Estimated by a model fitted to DFT

When Ge<sub>i</sub> migration in rutile TiO<sub>2</sub> (2+ charge state) is calculated with ML-DFT-HSE06, the migration barrier is 1.12 eV. When Ni migration by the interstitial mechanism in Si in Fd-3m (diamond-cubic, charge +1) is calculated with estimated DFT-r2SCAN, the migration barrier is 0.18 eV.